Compound, Symmetry, Functional, Remark, Result
Re3Mn on amorphous ZrO2, -, ML-r2SCAN, a learned potential made the glass; this method failed a lab check, effective work function 4.2 eV
BNiBiO(102) surface, "P4/nmm, No. 129", an ML model of the study of adsorption in HSE06 (starting from r2SCAN's structures), -, adsorption energy of H by HSE06 -0.3 eV
CaAu5/CdZnTe2(001) interface, -, ML-r2SCAN with HSE06 band edges, this method failed a lab check, electron barrier 0.4 eV
tetragonal barium peroxide (001)/rhombohedral MgAl2Se4(0001) heterojunction, -, ML-r2SCAN+rVV10 with HSE06 band edges, -, valence offset (film less substrate) -0.3 eV
trivanadium silicide/aluminum phosphide (110) interface, -, ML-r2SCAN, -, interface energy 1.0 J/m²
"interface of potassium tantalate with Bi0.5La0.5LuO3, (001) orientation, at the in-plane lattice constant of BaSnO3", -, an ML model of a dielectric-dependent hybrid + spin-orbit coupling, this method failed a lab check, electron barrier from the first layer into the second 1.3 eV
Na2W2Ag3, "P4/mmm, No. 123", ML-r2SCAN+rVV10, -, bulk modulus 59 GPa
amorphous Hf3Al alloy, -, ML-r2SCAN with HSE06's shift, a learned potential made the glass; this method failed a lab check, estimated Tauc gap 2.7 eV